Estimates, from a fitted model

For each compound: ML-estimated thermal conductivity [W/m·K]; ML-estimated Debye temperature [K]; ML-estimated highest optical phonon frequency [cm⁻¹]; ML-estimated bulk modulus [GPa]; ML-estimated volume per atom [Å³]
NiZrGe 6.7 440 286 160 15.6
DyK$_{3}$Cl$_{6}$ 1.2 190 269 17 31
TbCuSCl$_{2}$ (space group Cmcm, No. 63) 0.9 230 325 46 22
BiMgPd 43 220 209 79 22
BiCdK 1.3 140 136 22 35
Sr9Ca3Al3InSb12 1.0 220 289 38 32
RbAlSn 3.2 210 310 25 34
Re$_{0.58}$W$_{0.42}$C 39 580 684 420 10.2
NdSBiSe$_{2}$ 1.0 200 238 54 27
SmS0.9Ge1.1 15 330 272 80 21
In$_{6}$MgGe$_{2}$Se$_{14}$ 0.9 190 316 35 27
Gd$_{5}$Yb$_{3}$O$_{12}$ (space group Ia$\bar{3}$d, No. 230) 4.0 380 632 140 14.9
LiRh$_{0.1}$Sc$_{0.9}$F$_{4}$ 3.3 480 590 70 11.6
CaKF$_{3}$ 4.4 420 376 50 16.8
Cd$_{3}$Tl$_{2}$Se$_{4}$ 0.65 150 194 30 27
MnPNi$_{3}$ 7.3 370 401 170 11.7
Be$_{0.19}$Hg$_{0.81}$Te (space group F$\bar{4}$3m, No. 216) 0.9 150 408 44 31
NiAs3 16 330 292 110 17.6
InNiY 13 260 211 90 20
LaSbTe$_{2}$O 1.2 180 397 44 27
Fe$_{2}$Cr$_{4}$Zn$_{6}$Si$_{3}$S$_{20}$ 2.0 360 522 69 19.2
HfS$_{1.82}$Te$_{0.18}$ 3.6 230 338 39 24
CsTaS3 0.8 170 421 24 28
GaAs0.3Sb0.7 11 290 250 62 27